Output of a DFT surrogate for known or invented materials (not simulated directly)

1. Al0.3125Ga0.6875As0.9375P0.0625/Ge heterojunction, pseudomorphic on Ge(001): ML-HSE06 + spin-orbit coupling (remark: this method failed a lab check) hole barrier from the first layer into the second -0.76 eV
2. In0.25Ga0.75As/In0.4375Al0.5625As on InP(001): ML-HSE06 + spin-orbit coupling (remark: this method failed a lab check) hole barrier from the first layer into the second 0.39 eV
3. Zn0.75Mg0.25O/InN heterojunction, pseudomorphic on ZnO(10−10): ML-HSE06 + spin-orbit coupling (remark: this method failed a lab check) hole barrier from the first layer into the second -0.86 eV
4. GaAs0.9375Sb0.0625/Al0.5Ga0.5As0.375P0.625 on InAs0.375P0.625(001): ML-HSE06 + spin-orbit coupling (remark: this method failed a lab check) hole barrier from the first layer into the second 0.42 eV
5. Ga0.625In0.375As/In0.0625Ga0.9375As0.8125P0.1875 heterojunction, pseudomorphic on GaAs(001): ML-HSE06 + spin-orbit coupling (remark: this method failed a lab check) hole barrier from the first layer into the second 0.21 eV
6. GaAs/Al0.75In0.25P heterojunction, pseudomorphic on Al0.8125Ga0.1875P(001): ML-HSE06 + spin-orbit coupling (remark: this method failed a lab check) hole barrier from the first layer into the second 1.03 eV
7. GaSb/GaSb0.875P0.125 on GaSb(001): ML-HSE06 + spin-orbit coupling (remark: this method failed a lab check) hole barrier from the first layer into the second 0.04 eV
8. Al0.4375In0.5625P/Zn0.5Mg0.5S0.875Se0.125 heterojunction, pseudomorphic on Al0.1875Ga0.8125Sb(001): ML-HSE06 + spin-orbit coupling (remark: this method failed a lab check) hole barrier from the first layer into the second 0.93 eV
9. Al0.8125Ga0.1875Sb/GaSb on InP(001): ML-HSE06 + spin-orbit coupling (remark: this method failed a lab check) hole barrier from the first layer into the second -0.37 eV
10. GaSb/GaSb0.9375As0.0625 heterojunction, pseudomorphic on Si0.75Ge0.25(110): ML-HSE06 + spin-orbit coupling (remark: this method failed a lab check) hole barrier from the first layer into the second 0.07 eV
11. In0.5625Ga0.4375As0.9375P0.0625/Al0.875Ga0.125As0.4375Sb0.5625 on InP(001): ML-HSE06 + spin-orbit coupling (remark: this method failed a lab check) hole barrier from the first layer into the second -0.10 eV
12. AlAs/Sn0.125Ge0.875 heterojunction, pseudomorphic on InP(110): ML-HSE06 + spin-orbit coupling (remark: this method failed a lab check) hole barrier from the first layer into the second -1.16 eV
13. Al0.25Ga0.75Sb/AlSb on InP(001): ML-HSE06 + spin-orbit coupling (remark: this method failed a lab check) hole barrier from the first layer into the second 0.36 eV
14. Al0.0625Ga0.9375As0.4375Sb0.5625/In0.375Al0.0625Ga0.5625P on GaAs(001): ML-HSE06 + spin-orbit coupling (remark: this method failed a lab check) hole barrier from the first layer into the second 1.17 eV
15. Cd0.5Zn0.5Se/In0.625Al0.25Ga0.125As heterojunction, pseudomorphic on GaAs(001): ML-HSE06 + spin-orbit coupling (remark: this method failed a lab check) hole barrier from the first layer into the second -0.82 eV
16. AlSb0.8125As0.1875/In0.625Al0.375As0.75P0.25 heterojunction, pseudomorphic on InAs(001): ML-HSE06 + spin-orbit coupling (remark: this method failed a lab check) hole barrier from the first layer into the second 0.25 eV
17. GaAs/Sn0.125Si0.875 heterojunction, pseudomorphic on InP(001): ML-HSE06 + spin-orbit coupling (remark: this method failed a lab check) hole barrier from the first layer into the second -0.03 eV
18. Zn0.75Mg0.25S0.125Se0.875/Ga0.1875Al0.8125As heterojunction, pseudomorphic on GaAs(110): ML-HSE06 + spin-orbit coupling (remark: this method failed a lab check) hole barrier from the first layer into the second -0.89 eV
19. Ga0.375In0.625As/InP0.5As0.5 heterojunction, pseudomorphic on InP(001): ML-HSE06 + spin-orbit coupling (remark: this method failed a lab check) hole barrier from the first layer into the second 0.16 eV
20. In0.8125Ga0.1875As/In0.5Al0.4375Ga0.0625As on InP(001): ML-HSE06 + spin-orbit coupling (remark: this method failed a lab check) hole barrier from the first layer into the second 0.32 eV
21. In0.0625Ga0.9375As0.75P0.25/GaAs heterojunction, pseudomorphic on GaAs(001): ML-HSE06 + spin-orbit coupling (remark: this method failed a lab check) hole barrier from the first layer into the second -0.08 eV
22. Ga0.75Al0.25N/In0.125Al0.25Ga0.625N heterojunction, pseudomorphic on GaN(10−10): ML-HSE06 + spin-orbit coupling (remark: this method failed a lab check) hole barrier from the first layer into the second -0.12 eV
23. Ga0.375In0.625P/AlSb0.0625As0.9375 heterojunction, pseudomorphic on ZnSe0.75Te0.25(110): ML-HSE06 + spin-orbit coupling (remark: this method failed a lab check) hole barrier from the first layer into the second -0.06 eV
24. Ge0.3125Si0.6875/Si0.6875Ge0.28125Sn0.03125 heterojunction, pseudomorphic on GaAs(001): ML-HSE06 + spin-orbit coupling (remark: this method failed a lab check) hole barrier from the first layer into the second -0.01 eV
25. Ga0.25Al0.75N/In0.0625Al0.1875Ga0.75N heterojunction, pseudomorphic on AlN(0001): ML-HSE06 + spin-orbit coupling (remark: this method failed a lab check) hole barrier from the first layer into the second -0.69 eV
26. In0.125Al0.375Ga0.5N/Al0.875In0.125N heterojunction, pseudomorphic on GaN(0001): ML-HSE06 + spin-orbit coupling (remark: this method failed a lab check) hole barrier from the first layer into the second 0.32 eV
27. Ga0.4375In0.5625As/Al0.8125Ga0.1875As0.3125P0.6875 heterojunction, pseudomorphic on Si0.03125Ge0.96875(110): ML-HSE06 + spin-orbit coupling (remark: this method failed a lab check) hole barrier from the first layer into the second 0.94 eV
28. Al0.125In0.875As/GaP0.5As0.5 heterojunction, pseudomorphic on Al0.8125Ga0.1875Sb(001): ML-HSE06 + spin-orbit coupling (remark: this method failed a lab check) hole barrier from the first layer into the second -0.28 eV
29. Ga0.1875In0.8125As/Ga0.75In0.25As heterojunction, pseudomorphic on Al0.5625Ga0.4375Sb(001): ML-HSE06 + spin-orbit coupling (remark: this method failed a lab check) hole barrier from the first layer into the second -0.20 eV
30. ZnS/Ga0.125Al0.875P heterojunction, pseudomorphic on Al0.8125Ga0.1875As(110): ML-HSE06 + spin-orbit coupling (remark: this method failed a lab check) hole barrier from the first layer into the second -0.70 eV
31. GaAs0.1875Sb0.8125/InP0.3125Sb0.6875 on AlAs0.8125Sb0.1875(001): ML-HSE06 + spin-orbit coupling (remark: this method failed a lab check) hole barrier from the first layer into the second -0.13 eV
32. Ga0.875In0.125As/In0.25Ga0.75As0.0625P0.9375 heterojunction, pseudomorphic on AlAs(110): ML-HSE06 + spin-orbit coupling (remark: this method failed a lab check) hole barrier from the first layer into the second 0.41 eV